Estimates only: a machine-learned model predicted what each named method would give, and no value below is a calculation or measurement. Some random noise has been added.

At the ML-r2SCAN level, the segregation energy per atom (most stable interface position minus a position inside the semiconductor) for Hf3Si2 (U3Si2 type) on Si(111) with a single H interstitial at the interface (remark: an idealized interface) is about -1.8 eV.
The ML-r2SCAN result for the best-site segregation energy of Al on the Si sublattice at the junction of C49-TiSi2 and SiGe(001) (remark: an idealized interface) is about -0.9 eV.
[ML-r2SCAN] The interfacial dopant segregation energy for one F atom in an interstitial position at the interface between PdIn and Ge(001) (remark: an idealized interface) is -0.62 eV.
Note that the ML-r2SCAN segregation energy (best interface site versus semiconductor bulk, negative values favour pile-up) for the S_i defect in the interfacial region of amorphous La0.9Ga0.1O1.5/SiGe(001) (remark: an idealized interface; a learned potential made the glass) is -2.2 eV.
Turning to interstitial Ni in the interfacial region of Mg (hcp)/SiGe(001) (remark: an idealized interface), the ML-r2SCAN segregation energy (best interface site versus semiconductor bulk, negative values favour pile-up) amounts to about -1.9 eV.
Entry for Mo at an interstitial site at the Si(111) face beneath a layer of Y2In (remark: an idealized interface): ML-r2SCAN segregation energy (minimum dopant energy over interface sites minus its energy within the semiconductor) = about -1.4 eV.
For the interface segregation energy (referenced to the dopant inside the semiconductor, negative if the best interface site attracts it) for one Ge atom in place of a host Si atom at the PtTe2/Si(110) interface (remark: an idealized interface), the ML-r2SCAN value is about 0.2 eV.
